Approximate values: calculated results with some random noise added.

Question: For Hf_Ge–Si_Ge in quartz-type GeO₂, what is the (0/+) level's depth below the conduction band minimum in approximate DFT-HSE06? Answer: about 5.45 eV.
Modelling a vacancy of O next to a vacancy of O in monoclinic HfO2 (P21/c) with approximate DFT-HSE06, one finds that the (−/0) level's depth below the conduction band minimum is about 1.2 eV.
System: B_N–Hᵢ in h-BN; functional: approximate DFT-HSE06; (0/+) level's depth below the conduction band minimum: about 5.4 eV.
The (0/+) level's depth below the conduction band minimum that approximate DFT-HSE06 assigns to Si_Al–V_Al in AlAs (remark: Si_Al–v_Al can rearrange into a lower defect) is about 1.9 eV.
For a system consisting of Ti_Hf in ferroelectric orthorhombic HfO₂, the approximate DFT-HSE06 (2−/−) level's depth below the conduction band minimum is 0.5 eV.
The table lists the approximate DFT-HSE06 (2+/3+) level's depth below the conduction band minimum for Al_Hf–N_O in monoclinic HfO₂ as about 4.38 eV.
According to approximate DFT-HSE06, the (2−/−) level's depth below the conduction band minimum for B_Si–C_O in low quartz (SiO₂) equals about 2.0 eV.
The value we adopt for the approximate DFT-HSE06 (3−/2−) level's depth below the conduction band minimum of In_Hf–Si_Hf in monoclinic HfO₂ (P2₁/c) (remark: some electrons of In_Hf–Si_Hf(-2) may be the host's own; some electrons of In_Hf–Si_Hf(-3) may be the host's own) is 0.2 eV.
The approximate DFT-HSE06 value of the (2−/0) level's depth below the conduction band minimum for interstitial H next to interstitial H in cubic Sc2O3 (Ia-3) is 1.8 eV.
Approximate DFT-HSE06 puts the (−/0) level's depth below the conduction band minimum for Sr_Hf–Cuᵢ in monoclinic HfO₂ at 2.61 eV.
Applied to Be on Ga's site in β-Ga2O3 (C2/m), approximate DFT-HSE06 gives the (0/+) level's depth below the conduction band minimum as 2.88 eV.
